Surrogate-model predictions

- P63/mmc Os(0001) on Pm-3n V3Si(110): ML-estimated r2SCAN+rVV10 W_sep 5.7 J/m²
- film of P6_3mc beryllium oxide (11-20) on F-43m ScPtSb(100): ML-estimated r2SCAN+rVV10 W_sep 0.54 J/m²
- P63/mmc PtSn(10-10) on Pnma Ni2Si(101): ML-estimated r2SCAN+rVV10 W_sep 2.38 J/m²
- P-3m1 MgBe2N2(0001) on F-43m AlAs(111)A: ML-estimated r2SCAN+rVV10 W_sep 0.85 J/m²
- film of Pmn2_1 tungsten ditelluride (001) on Cmcm magnesium dititanate (001): ML-estimated r2SCAN+rVV10 (remark: this method failed a lab check: work of separation) W_sep 0.3 J/m²
- film of P-3m1 actinium oxide (01-11) on Fm-3m hafnium oxide (111): ML-estimated r2SCAN+rVV10 W_sep 1.38 J/m²
- film of Fm-3m lithium telluride (110) on Pna2_1 beryllium silicon nitride (010): ML-estimated r2SCAN+rVV10 W_sep 0.73 J/m²
- film of I-42d cadmium silicon arsenide (101) on Fm-3m sodium hydride (100): ML-estimated r2SCAN+rVV10 W_sep 0.3 J/m²
- film of I4/mmm NbGa3(001) on I-42d copper indium sulfide (110): ML-estimated r2SCAN+rVV10 (remark: this method failed a lab check: work of separation) W_sep 1.41 J/m²
- rhenium(0001) in contact with magnesium fluoride (100) (rutile type): ML-estimated r2SCAN+rVV10 (remark: this method failed a lab check: a work of adhesion's change between two substrates) W_sep 0.46 J/m²
- film of I4/mmm SrGa4(112) on C2/m Ga4GeO8(001): ML-estimated r2SCAN+rVV10 (remark: this method failed a lab check: work of separation) W_sep 1.31 J/m²
- zinc(0001) in contact with niobium carbide (001) (rock salt type): ML-estimated r2SCAN+rVV10 (remark: this method has passed no lab check, and failed one on pairs that react) W_sep 1.5 J/m²
- film of R-3m strontium cyanamide (01-12) on R-3c praseodymium aluminate (01-12): ML-estimated r2SCAN+rVV10 W_sep 1.2 J/m²
- film of Pm-3m YbHg(100) on Fm-3m niobium carbide (100): ML-estimated r2SCAN+rVV10 W_sep 2.15 J/m²
- Pmmn Ag3Sn(021) on Imma BaAg2(112): ML-estimated r2SCAN+rVV10 W_sep 1.51 J/m²
- film of I-4 Zr3Te(110) on P-6m2 molybdenum phosphide (0001): ML-estimated r2SCAN+rVV10 W_sep 4.9 J/m²
- film of P2_1/c Co2Al9(001) on Fm-3m cesium fluoride (110): ML-estimated r2SCAN+rVV10 (remark: this method failed a lab check: work of separation) W_sep 0.81 J/m²
- film of I4/mmm NbGa3(101) on P6_3/mmc strontium(10-10): ML-estimated r2SCAN+rVV10 W_sep 2.04 J/m²
- I4/mmm Bi2O2Se(112) on F-43m ZnSe(110): ML-estimated r2SCAN+rVV10 W_sep 0.48 J/m²
- film of Pm-3m HoMg(110) on Pna2_1 zinc silicon nitride (010): ML-estimated r2SCAN+rVV10 (remark: this method failed a lab check: work of separation) W_sep 2.67 J/m²
- film of Pm-3m YAg(111) on I4/mcm pentaniobium trisilicide (110): ML-estimated r2SCAN+rVV10 W_sep 2.78 J/m²
- Fd-3m YRh2(110) on I-42d CaGeN2(001): ML-estimated r2SCAN+rVV10 (remark: this method failed a lab check: work of separation) W_sep 2.82 J/m²
- C2/c Ta6S(100) on R32 Ga7Te10(01-12): ML-estimated r2SCAN+rVV10 (remark: this method failed a lab check: work of separation) W_sep 2.13 J/m²
- film of Fddd scandium(III) sulfide (001) on Fm-3m argon(110): ML-estimated r2SCAN+rVV10 W_sep 0.18 J/m²